Estimated by a model fitted to DFT

Hf0.5Zr0.5O2 in hafnia's polar orthorhombic form, with Hf and Zr in alternate (001) planes, Lu on Zr's site next to interstitial F by surrogate HSE06 => binding energy evaluated at the conduction band's bottom 0.16 eV
β-Ga2O3, I_O-Li_i pair by ML-predicted HSE06 => E_B (neutral) -0.24 eV
BN in F-43m, interstitial Na beside interstitial Co by ML-HSE06 => binding energy for all-neutral constituents 2.09 eV
zinc-blende AlAs, P_Al-V_Al pair by ML-predicted HSE06 => binding energy for P_Al(+2) + v_Al(-1) → P_Al–v_Al(+1) 1.18 eV
molybdenite (MoS2) in P63/mmc, nearest-neighbor pair of substitutional Nb on the Mo sublattice and substitutional Al on the Mo sublattice by ML-predicted HSE06 => pair binding energy (Al_Mo(-2) + Nb_Mo(-1) → Al_Mo–Nb_Mo(-3)) -0.85 eV
polar orthorhombic HfO2, Zr on Hf's site next to interstitial Fe by ML-predicted HSE06 => pair binding energy for a Fermi level at the host's own trapped hole's level 0.05 eV
wurtzite ZnO, Cl replacing an O atom beside B replacing a Zn atom by ML-estimated HSE06 => charge-conserving binding energy for B_Zn(+1) + Cl_O(+1) → B_Zn–Cl_O(+2) -0.3 eV
m-ZrO2, substitutional Ba on the Zr site immediately neighbouring an extra K atom between lattice sites by ML-predicted HSE06 => binding energy, neutral complex from neutral partners 3.96 eV
InGaZnO4 in P2/m, vacancy of O next to interstitial K, an ordered alloy by ML-HSE06 => complex binding energy with E_F at the conduction band's bottom 0.33 eV
β-Si3N4 in P63/m, Ba substituting for Si and the Ti-on-Si substitution on neighbouring sites by estimated HSE06 => reaction energy gain for Ba_Si(+1) + Ti_Si(0) → Ba_Si–Ti_Si(+1) 0.62 eV
wurtzite GaN in P63mc, Hf_Ga-Mn_Ga complex by estimated HSE06 => energy lowering upon pairing, Hf_Ga(+1) + Mn_Ga(0) → Hf_Ga–Mn_Ga(+1) 0.22 eV
θ-Al2O3, Ga on Al's site next to interstitial N by surrogate HSE06 => binding energy (positive if they attract) (Ga_Al(0) + N_i(+2) → Ga_Al–N_i(+2)) -0.01 eV
wurtzite AlN, nearest-neighbor pair of indium substituting for aluminum and cadmium substituting for aluminum by ML-HSE06 => binding energy of the complex formed via Cd_Al(+1) + In_Al(0) → Cd_Al–In_Al(+1) 0 eV
zinc-blende SiGe in F-43m, Cr at an interstitial site paired with an extra Be atom between lattice sites at nearest-neighbour distance, an ordered alloy by ML-estimated HSE06 => binding energy of the complex formed via Be_i(0) + Cr_i(+1) → Be_i–Cr_i(+1) 0.72 eV
hafnon (HfSiO4), complex of carbon replacing an oxygen atom and tantalum at a hafnium site by surrogate HSE06 => binding energy evaluated at the conduction band's bottom -1.63 eV
Si (silicon), vanadium in an interstitial position complexed with vanadium in an interstitial position by ML-estimated HSE06 => pair binding energy (positive means attraction) for vanadium_i^{0} + vanadium_i^{0} ⇌ (vanadium_i-vanadium_i)^{0} 1.5 eV
rutile SnO2 in P42/mnm, single In atom replacing Sn next to the Ca_Sn substitutional defect by surrogate HSE06 => neutral-state association energy 0.95 eV
rutile GeO2 in P42/mnm, complex of a scandium atom occupying a germanium site and strontium in place of one germanium atom by estimated HSE06 => equilibrium binding energy at mid-gap -0.54 eV
4H-SiC, nearest-neighbor pair of a Sb_C substitution and indium in place of one carbon atom by ML-estimated HSE06 => stabilization energy of the pair in In_C(+2) + Sb_C(+1) → In_C–Sb_C(+3) -0.27 eV
litharge-type SnO, Be_Sn-Na_Sn pair by ML-predicted HSE06 => pair binding energy for a Fermi level at mid-gap 0.36 eV
bixbyite In2O3, Ta occupying one In site as a nearest neighbour of a single Si atom replacing In by ML-estimated HSE06 => binding energy (positive if they attract) (between neutral defects) -0.09 eV
zinc-blende BAs, Cl on As's site next to N on As's site by ML-HSE06 => binding energy (Fermi level at mid-gap) 0.6 eV
zircon, ZrSiO4, Be_Zr-O_Zr complex by estimated HSE06 => fixed-charge binding energy (q = 0) 1.69 eV
germanium, F interstitial paired with Cr at an interstitial site at nearest-neighbour distance by ML-HSE06 => neutral-state association energy 1.39 eV
3C-GaP, single Ca atom replacing Ga as a nearest neighbour of an extra O atom between lattice sites by surrogate HSE06 => binding energy (positive if they attract) (Fermi level at mid-gap) 0.28 eV
zinc-blende InP, nearest-neighbour configuration of La occupying one In site and Cl on the P sublattice by ML-predicted HSE06 => binding energy (positive if they attract) (between neutral defects) 0.39 eV
α-quartz SiO2, Hf_Si-Be_i complex by ML-estimated HSE06 => binding energy (positive if they attract) (Hf_Si(-1) + Be_i(0) → Hf_Si–Be_i(-1)) 0.63 eV
zinc-blende GaAs, Al at a Ga site next to a Te atom occupying an As site by ML-estimated HSE06 => binding energy for E_F pinned at mid-gap -0.01 eV